{"compound": "Ti2MgSi3O11", "space_group": "C222", "method": "ML-r2SCAN meta-GGA", "mean linear thermal expansion at 300 K [ppm/K]": 2.8}
{"compound": "SnRaSi3O9", "space_group": "P-6c2", "system": "Ra vacancy hopping, ion charge: 2, path: the easiest", "method": "ML-HSE06 on a learned potential's paths", "migration barrier [eV]": 1.68}
{"compound": "CaHfTa2N4", "space_group": "I4/mmm", "method": "ML-r²SCAN, quasi-harmonic to first order", "mean linear thermal expansion at 300 K by r2SCAN [10⁻⁶/K]": 7.8}
{"compound": "Ba3Ta6Si4O26", "space_group": "P-62m", "system": "C on Si's site", "method": "ML-r²SCAN with HSE06 band edges", "remark": "further charges may be stable", "transition level above valence band (0/-1) [eV]": 4.55}
{"compound": "U3MnGa7Ir3", "space_group": "P-1", "method": "ML-r2SCAN meta-GGA", "plasma frequency [eV]": 1.80}
{"compound": "H8C12N3Cl", "space_group": "P21/c", "method": "ML-r²SCAN+rVV10", "hole mass [m_e]": 5.1}
{"compound": "CuCsO(0 0 1)", "space_group": "I4/mmm", "system": "from the bulk band edges", "method": "ML-HSE06 hybrid DFT", "ionization potential [eV]": 3.47}
{"compound": "a-HfSiO4 covered by Ba3Hf", "method": "ML-r2SCAN meta-GGA", "remark": "a learned potential made the glass", "unrelaxed work of separation [J/m²]": 2.63}
{"compound": "FeMgAg", "space_group": "Cmmm", "method": "ML-r2SCAN meta-GGA", "predicted band gap [eV]": 0.00}
{"compound": "Ge/GaAs0.625Sb0.375 on Si0.15625Ge0.84375(001)", "method": "ML-HSE06 + spin-orbit coupling", "remark": "this method failed a lab check", "electron barrier from the first layer into the second [eV]": 0.05}
{"compound": "scandium orthotantalate", "space_group": "I4_1/a", "system": "Sc vacancy hopping, ion charge: 3, path: the easiest", "method": "ML-HSE06 on a learned potential's paths", "migration barrier [eV]": 2.66}
{"compound": "palladium monoxide", "space_group": "P4_2/m", "system": "F incorporated on the O sublattice, at the chemical potential limit most favorable to the defect", "method": "ML-r²SCAN with HSE06 band edges", "remark": "further charges may be stable", "formation energy with Fermi level in mid gap [eV]": 0.43}
{"compound": "La8GeW3S12N6O2", "space_group": "R3", "method": "ML-r2SCAN meta-GGA", "mean electron effective mass [electron masses]": 2.28}
{"compound": "TiHTeI", "space_group": "R3m", "method": "ML-r²SCAN+rVV10", "mean electron effective mass [electron masses]": 0.99}
{"compound": "aluminum arsenide (110) with a Zr3Ir overlayer", "method": "ML-r2SCAN meta-GGA", "interface energy [J/m²]": 0.05}
{"compound": "Al4Sc2La3Sr(11-20)", "space_group": "R3m", "method": "an ML model of the study of adsorption in HSE06+D4 (starting from r²SCAN's structures)", "adsorption energy of H by HSE06+D4 [eV]": -1.16}
{"compound": "Ba4ScWReO12", "space_group": "R3m", "system": "at 300 K", "method": "ML-r2SCAN meta-GGA", "isotopically pure lattice thermal conductivity [W/(m K)]": 2.94}
{"compound": "O-terminated diamond(110) with a ZrNi overlayer", "method": "ML-r²SCAN with HSE06 band edges", "remark": "this method failed a lab check", "electron barrier [eV]": 3.41}
{"compound": "Ta2Ba4O9", "space_group": "P6_3/m", "system": "N incorporated on the O sublattice", "method": "ML-HSE06 hybrid DFT", "remark": "further charges may be stable", "transition level above valence band (0/-1) [eV]": 2.16}
{"compound": "amorphous In21Sb33Se46", "method": "ML-r²SCAN+rVV10", "remark": "a learned potential made the glass", "density [g/cm³]": 5.65}
{"compound": "magnesium(0001)/titanium dioxide (110) (rutile structure)", "method": "ML-r²SCAN+rVV10", "remark": "this method failed a lab check", "work of separation [J/m²]": 2.04}
{"compound": "iridium", "space_group": "Fm-3m", "system": "selenium dissolved at low concentration", "method": "ML-r2SCAN meta-GGA", "heat of solution from its element [eV]": 2.83}
{"compound": "junction between Hg0.125Mg0.875Se and GaP0.25Sb0.75 grown on InP(001)", "method": "ML-HSE06 + spin-orbit coupling", "remark": "this method failed a lab check", "hole barrier from the first layer into the second [eV]": -1.94}
{"compound": "Ga3Ru2(1 2 1)", "space_group": "P4/m", "method": "ML-RPBE", "adsorption energy of H by RPBE [eV]": -0.35}
{"compound": "non-crystalline Ti0.83Ge0.17O2", "method": "ML-r²SCAN+rVV10", "remark": "a learned potential made the glass", "Young's modulus [GPa]": 109}
{"compound": "non-crystalline Ti0.78Nb0.22O2.11", "method": "ML-r2SCAN meta-GGA", "remark": "a learned potential made the glass", "static dielectric constant": 30.9}
{"compound": "hexagonal silver cobalt oxide (10-10)/cubic indium phosphide (110)", "method": "ML-r²SCAN+rVV10 with HSE06 band edges", "valence offset (film less substrate) [eV]": -0.79}
{"compound": "bilayer GaAsH3F3", "method": "ML-r²SCAN+rVV10", "remark": "this method failed a lab check", "work of separation [J/m²]": 0.310}
{"compound": "Re(0001) on WO3(−101) (monoclinic tungsten trioxide structure)", "method": "ML-r²SCAN+rVV10 with HSE06 band edges", "electron barrier [eV]": 0.04}
{"compound": "Cs2RbCaH5", "space_group": "I4/mcm", "method": "ML-r2SCAN meta-GGA", "electronic permittivity": 2.86}
{"compound": "ordered Cs0.5Na0.5HgF3(0 1 0)", "space_group": "Pmc2_1", "method": "ML-r2SCAN meta-GGA", "ionization potential [eV]": 6.82}
{"compound": "ordered Ge0.5Sn0.5P0.25As0.75(0 0 1)", "space_group": "C2", "system": "from the bulk band edges", "method": "ML-r²SCAN+rVV10", "ionization potential [eV]": 4.61}